Rough figures, taken from calculations and perturbed at random

Within approximate HSE06, the Ga(Si)-Ge(Si) associate in α-quartz SiO2 (space group P3221, No. 154) is found to have a binding energy (positive if they attract) (Fermi level at the conduction band's bottom) of -0.47 eV. Sb on Si's site next to interstitial F in diamond cubic Si (space group Fd-3m) was studied in approximate HSE06, where its binding energy (positive if they attract) (Sb_Si(+1) + F_i(+1) → Sb_Si–F_i(+2)) equals -0.37 eV. Within approximate HSE06, Al on Zn's site next to a vacancy of O in wurtzite ZnO (space group P63mc) is found to have a binding energy (positive if they attract) (between neutral defects) of -0.78 eV. Within approximate HSE06, the Hf(Al)-La(Al) associate in alpha-Al2O3 is found to have a binding energy (positive if they attract) (between neutral defects) of 0.53 eV. The B(C)-B(Si) associate in 3C-SiC was studied in approximate HSE06, where its binding energy (positive if they attract) (B_C(-1) + B_Si(-1) → B_C–B_Si(-2)) equals -0.27 eV. Within approximate HSE06, the Al(Ge)-As(Ge) associate in diamond-cubic Ge (space group Fd-3m, No. 227) is found to have a binding energy (positive if they attract) (between neutral defects) of 1.21 eV. The Mg(Ga)-Mg(Ga) associate in beta-Ga2O3 was studied in approximate HSE06, where its binding energy (positive if they attract) (Mg_Ga(-1) + Mg_Ga(-1) → Mg_Ga–Mg_Ga(-2)) equals -0.46 eV. Within approximate HSE06, the F(i)-F(i) associate in wurtzite GaN (space group P63mc, No. 186) (remark: the host may rearrange around F_i–F_i(+1); F_i can rearrange into a lower defect) is found to have a binding energy (positive if they attract) (F_i(0) + F_i(+1) → F_i–F_i(+1)) of 3.07 eV. Within approximate HSE06, Nb on Hf's site next to interstitial O in monoclinic HfO2 (space group P21/c) (remark: Nb_Hf–O_i(+1) is lower with its parts further apart) is found to have a binding energy (positive if they attract) (Nb_Hf(+1) + O_i(0) → Nb_Hf–O_i(+1)) of 0.03 eV. The Al(Hf)-Ga(Hf) associate in HfZrO4 (space group Pc, No. 7) (ordered alloy structure) was studied in approximate HSE06, where its binding energy (positive if they attract) (Fermi level at mid-gap) equals 0.34 eV. The Va(Si)-H(i) associate in zinc-blende SiGe (space group F-43m, No. 216) (ordered alloy structure) was studied in approximate HSE06, where its binding energy (positive if they attract) (Fermi level at the conduction band's bottom) equals 1.36 eV. Ca on Zr's site next to Sr on Zr's site in monoclinic ZrO2 (space group P21/c) was studied in approximate HSE06, where its binding energy (positive if they attract) (Ca_Zr(-2) + Sr_Zr(-2) → Ca_Zr–Sr_Zr(-4)) equals -0.25 eV. Within approximate HSE06, the Hf(Si)-P(Si) associate in beta-Si3N4 is found to have a binding energy (positive if they attract) (Hf_Si(0) + P_Si(+1) → Hf_Si–P_Si(+1)) of 0.23 eV. The Se(P)-Va(P) associate in zinc-blende InP (space group F-43m, No. 216) was studied in approximate HSE06, where its binding energy (positive if they attract) (Se_P(+1) + v_P(+1) → Se_P–v_P(+2)) equals 0.5 eV. Within approximate HSE06, the P(Ge)-P(Ge) associate in alpha-quartz GeO2 (space group P3121, No. 152) (remark: the host may rearrange around P_Ge–P_Ge(0)) is found to have a binding energy (positive if they attract) (between neutral defects) of 0.86 eV. Within approximate HSE06, the C(N)-O(N) associate in wurtzite AlN is found to have a binding energy (positive if they attract) (C_N(-1) + O_N(-1) → C_N–O_N(-2)) of -0.25 eV. Within approximate HSE06, the Si(B)-Va(B) associate in h-BN (remark: v_B can rearrange into a lower defect) is found to have a binding energy (positive if they attract) (Si_B(0) + v_B(-1) → Si_B–v_B(-1)) of 2.83 eV. The N(Te)-Va(Zn) associate in ZnTe (space group F-43m, No. 216) was studied in approximate HSE06 (remark: N_Te–v_Zn can rearrange into a lower defect), where its binding energy (positive if they attract) (N_Te(-1) + v_Zn(0) → N_Te–v_Zn(-1)) equals -0.34 eV. The As(Ga)-H(i) associate in ZB GaAs was studied in approximate HSE06, where its binding energy (positive if they attract) (As_Ga(0) + H_i(-1) → As_Ga–H_i(-1)) equals 1.11 eV.